{"formula": "RbAsSe3", "sg": "P21", "case": "(001) surface", "xc": "ML-r²SCAN+rVV10", "ionisation energy [eV]": 5.0}
{"formula": "(10-1)-oriented Se4SiSr2 surface", "sg": "No. 4", "xc": "ML-r2SCAN meta-GGA", "ionisation energy [eV]": 4.8}
{"formula": "AgHg2GaS4", "sg": "Pmn21", "case": "(120) surface", "xc": "ML-r2SCAN meta-GGA", "ionisation energy [eV]": 5.9}
{"formula": "(102)-oriented ordered Hg0.25Mg0.75Se surface", "sg": "No. 121", "xc": "ML-r²SCAN+rVV10", "ionisation energy [eV]": 6.2}
{"formula": "(100)-oriented As2C2Cu3O12 surface", "sg": "No. 121", "xc": "ML-r²SCAN+U", "ionisation energy [eV]": 7.7}
{"formula": "BaSO4 (barium sulfate)", "sg": "No. 63", "case": "(112) slab", "xc": "ML-r²SCAN+U+rVV10", "ionisation energy [eV]": 7.0}
{"formula": "(010)-oriented AgGaSe3Zn surface", "sg": "No. 8", "xc": "ML-r²SCAN+rVV10", "ionisation energy [eV]": 5.8}
{"formula": "(201)-oriented CaMg3Se4 surface", "sg": "No. 65", "xc": "ML-r²SCAN+rVV10", "ionisation energy [eV]": 5.3}